potassium titanium fluoride K3TiF6 (P-1), (110)-oriented surface, from the bulk band edges by ML-r²SCAN+U → ionization potential (IP) 3.0 eV
Ca2Cu2S3 (P63/mmc), (20-21) surface, from the bulk band edges by ML-r²SCAN → ionization potential (IP) 3.9 eV
manganese gallium tin phosphide MnGa3SnP5 (C2), (110)-oriented surface, from the bulk band edges by ML-HSE06 → ionization potential (IP) 5.6 eV
sodium osmium selenide Na2OsSe4 (P-62m), (10-10)-oriented surface, from the bulk band edges by ML-r²SCAN → ionization potential (IP) 4.8 eV
Ba2Mg2Bi3 intermetallic (C2/m), (100)-oriented surface, from the bulk band edges by ML-r²SCAN+rVV10 → ionization potential (IP) 2.2 eV
nickel tin fluoride NiSnF6 (P-1), (032)-oriented surface, from the bulk band edges by ML-HSE06 → ionization potential (IP) 10.6 eV
Tl3PS4 (Pnma), (210)-oriented surface, from the bulk band edges by ML-r²SCAN+rVV10 → ionization potential (IP) 5.4 eV
BaC4O4 (I4/mcm), (111)-oriented surface, from the bulk band edges by ML-r²SCAN+rVV10 → ionization potential (IP) 5.7 eV